{"formula": "P4/mmm BaNb7O9(001) on Fm-3m Yb(100)", "xc": "ML-r²SCAN+rVV10", "remark": "this method failed a lab check", "work of separation per unit area [J m⁻²]": 2.03}
{"formula": "ZrN(100)/YScO3(001) junction", "xc": "ML-r²SCAN+rVV10", "remark": "this method failed a lab check", "work of separation per unit area [J m⁻²]": 1.85}
{"formula": "Imm2 Cu2GeTe3(010) on P3121 GaPO4(10-10)", "xc": "ML-r²SCAN+rVV10", "remark": "this method failed a lab check", "work of separation per unit area [J m⁻²]": 0.34}
{"formula": "I-42d SiO2(100) on P-3m1 AgScSe2(10-14), fit 2", "xc": "ML-r²SCAN+rVV10", "remark": "this method failed a lab check", "work of separation per unit area [J m⁻²]": 1.58}
{"formula": "Sr2PdO3(101)/Ge2Sb2Te5(0001) junction", "xc": "ML-r²SCAN+rVV10", "remark": "this method failed a lab check", "work of separation per unit area [J m⁻²]": 0.50}
{"formula": "F-43m GaP(100) on P4/mmm TiAlN2(001) [rock salt (100)]", "xc": "ML-r²SCAN+rVV10", "remark": "this method failed a lab check", "work of separation per unit area [J m⁻²]": 1.88}
{"formula": "RbF(100)/tetragonal ZrO2(101) junction", "xc": "ML-r²SCAN+rVV10", "remark": "this method failed a lab check", "work of separation per unit area [J m⁻²]": 0.49}
{"formula": "hexagonal CuI(0001)A/Cu3Ge(100) junction", "xc": "ML-r²SCAN+rVV10", "remark": "this method failed a lab check", "work of separation per unit area [J m⁻²]": 0.95}
{"formula": "cubic C(110)/ZnO2H2(101) junction", "xc": "ML-r²SCAN+rVV10", "remark": "this method failed a lab check", "work of separation per unit area [J m⁻²]": 1.35}
{"formula": "NbSe2(0001)/Sr2ZnN2(001) junction, fit 2", "xc": "ML-r²SCAN+rVV10", "remark": "this method failed a lab check", "work of separation per unit area [J m⁻²]": 1.05}
{"formula": "Ba3Nb2O8(0001)/TiSi(210) junction", "xc": "ML-r²SCAN+rVV10", "remark": "this method failed a lab check", "work of separation per unit area [J m⁻²]": 0.79}
{"formula": "WC(10-10)/CaMg2N2(0001) junction", "xc": "ML-r²SCAN+rVV10", "remark": "this method failed a lab check", "work of separation per unit area [J m⁻²]": 1.36}
{"formula": "CuRhO2(01-12)/Li3TaO4(001) junction", "xc": "ML-r²SCAN+rVV10", "remark": "this method failed a lab check", "work of separation per unit area [J m⁻²]": 1.75}
{"formula": "Fm-3m TiN(100) on F-43m ZnTe(110)", "xc": "ML-r²SCAN+rVV10", "remark": "this method failed a lab check", "work of separation per unit area [J m⁻²]": 0.51}
{"formula": "AgAlTe2(110)/SrTiO3(110) junction", "xc": "ML-r²SCAN+rVV10", "remark": "this method failed a lab check", "work of separation per unit area [J m⁻²]": 0.97}
{"formula": "P21/c La2SiO5(100) on P-3m1 Ho2O2Se(01-11)", "xc": "ML-r²SCAN+rVV10", "remark": "this method failed a lab check", "work of separation per unit area [J m⁻²]": 0.91}
{"formula": "PdF4(110)/cubic CsPbBr3(100) junction", "xc": "ML-r²SCAN+rVV10", "remark": "this method failed a lab check", "work of separation per unit area [J m⁻²]": 0.97}
{"formula": "Pb(100)/PrN(100) junction", "xc": "ML-r²SCAN+rVV10", "remark": "this method failed a lab check", "work of separation per unit area [J m⁻²]": 0.90}
{"formula": "F-43m InSb(110) on R-3m AgInO2(01-12)", "xc": "ML-r²SCAN+rVV10", "remark": "this method failed a lab check", "work of separation per unit area [J m⁻²]": 0.78}
{"formula": "YMg(111)/AgScO2(01-12) junction", "xc": "ML-r²SCAN+rVV10", "remark": "this method failed a lab check", "work of separation per unit area [J m⁻²]": 2.69}
{"formula": "Te(10-10)/cubic GaN(111)A junction, fit 2", "xc": "ML-r²SCAN+rVV10", "remark": "this method failed a lab check", "work of separation per unit area [J m⁻²]": 1.54}
{"formula": "MoN(10-10)/TiSi2(010) (Fddd) junction", "xc": "ML-r²SCAN+rVV10", "remark": "this method failed a lab check", "work of separation per unit area [J m⁻²]": 3.14}
{"formula": "VRh3(100)/triclinic HfZrO4(001) [baddeleyite (001)] junction, fit 2", "xc": "ML-r²SCAN+rVV10", "remark": "this method failed a lab check", "work of separation per unit area [J m⁻²]": 2.66}
{"formula": "AlInN2(100) [wurtzite (11-20)]/PrOBr(001) junction", "xc": "ML-r²SCAN+rVV10", "remark": "this method failed a lab check", "work of separation per unit area [J m⁻²]": 0.43}